Machine-learned estimates follow: all values approximate what the named method would give, and none is a calculation or measurement. Some random noise has been added.

Q: What is the ML-predicted HSE06 association energy (neutral defects, positive means attraction) for a Ta substitutional on Ga neighboring Hf at an interstitial site in CuAu-type InGaAs<sub>2</sub> (an ordered alloy)? A: about 0.7 eV.
With the ML-predicted HSE06 functional, the binding energy Eb for neutral defects (energy released on pairing) for a defect pair of a substitutional cobalt impurity at the molybdenum site and a substitutional rhenium impurity at the molybdenum site in 2H-MoS₂ works out to 0.8 eV.
For a pair made of the Co interstitial and the Mo interstitial in θ-Al2O3, we find the ML-predicted HSE06 Eb (neutral pair from neutral constituents, energy cost of separating the pair) to be 2.1 eV.
For the Ru<sub>i</sub>-Cu<sub>i</sub> complex in BN (F-43m, no. 216), the complex binding energy for neutral defects (energy released on pairing) at the ML-predicted HSE06 level of theory is about 1.9 eV.
Q: What is the ML-predicted HSE06 complex binding energy for neutral pair from neutral constituents (positive if bound) for the (B_i–Ni_i) defect complex in bromellite (beryllium oxide)? A: 1.0 eV.
With the ML-predicted HSE06 functional, the E_bind (> 0 is attractive) for neutral pair from neutral constituents for O on S's site next to interstitial Pd in 2H-MoS2 (P63/mmc) works out to 0.3 eV.
For reference, the ML-predicted HSE06 pairing energy for neutral defects (energy cost of separating the pair) for a vacancy of B next to Cu on B's site in cubic BAs (F-43m) is 1.17 eV.
